Estimates, from a fitted model

For each compound: ML-estimated highest phonon frequency [cm-1]; ML-estimated Debye temperature [kelvins]
Na2As2Se6 = 290 170
Ag3InS3 [R3c] = 330 160
Na2CdS2 = 280 270
SrGaGeH = 1100 330
NaGaS2 = 390 270
Sc3InP2 = 350 400
PrHgBS4 = 750 230
CoAsC2 = 1200 460